Within ML-r2SCAN meta-GGA, Ca<sub>2</sub>ZnPdRh<sub>2</sub> [P6<sub>3</sub>/mmc] is found to have an interband ε2 (1.5 eV) of 23.3. Within ML-r2SCAN meta-GGA, Zr<sub>4</sub>C<sub>2</sub>TlS [P-6m2] is found to have an interband ε2 (1.5 eV) of 22.8. La<sub>2</sub>Rh<sub>2</sub>PtSb<sub>3</sub> [Amm2] was studied in ML-r2SCAN meta-GGA, where its interband ε2 (1.5 eV) equals 18.5. Within ML-r2SCAN meta-GGA, Ti<sub>4</sub>Ru<sub>5</sub>Ge [P4/mmm] is found to have an interband ε2 (1.5 eV) of 23.4. Within ML-r2SCAN meta-GGA, BaMg7In2Ag10Sn [P3m1] is found to have an interband ε2 (1.5 eV) of 25.4. Within ML-r2SCAN meta-GGA, SrPt<sub>2</sub>Ga [P6<sub>3</sub>/mmc] is found to have an interband ε2 (1.5 eV) of 12.1. Ba<sub>2</sub>SrZn<sub>3</sub>Sn<sub>3</sub> [I4/mmm] was studied in ML-r2SCAN meta-GGA, where its interband ε2 (1.5 eV) equals 21.7. Within ML-r²SCAN+rVV10, SrBiSi [Cmcm] is found to have an interband ε2 (1.5 eV) of 13.1. Ca<sub>4</sub>PtCu<sub>3</sub> [Pmm2] was studied in ML-r2SCAN meta-GGA, where its interband ε2 (1.5 eV) equals 15.8. Within ML-r2SCAN meta-GGA, La<sub>2</sub>Li<sub>7</sub>Al [Pban] is found to have an interband ε2 (1.5 eV) of 21.5. Within ML-r2SCAN meta-GGA, Y<sub>6</sub>Ir<sub>5</sub>Pd [Cmmm] is found to have an interband ε2 (1.5 eV) of 17.7. Within ML-r2SCAN meta-GGA, Sc6SiP3O2 [C2/m] is found to have an interband ε2 (1.5 eV) of 11.0.